triclinic H16SeO7 (P-1) by ML-r²SCAN → second-order elastic constant C13 13 GPa
FeIn2Se3S (P1) by ML-r²SCAN → second-order elastic constant C13 27 GPa
tetragonal Ga2PdNiLa (P4/nmm) by ML-r²SCAN → second-order elastic constant C13 95 GPa
tetragonal In2Rh2Ca (I4/mmm) by ML-r²SCAN → second-order elastic constant C13 81 GPa
orthorhombic PtPdLa2 (Amm2) by ML-r²SCAN → second-order elastic constant C13 67 GPa
BTeH4C3NCl (I222) by ML-r2SCAN+rVV10 → second-order elastic constant C13 9 GPa
HfAlV2Cu2In2 (P-4m2) by ML-r²SCAN → second-order elastic constant C13 92 GPa
Tl3AsSe3 (R3m) by ML-r2SCAN+rVV10 → second-order elastic constant C13 18 GPa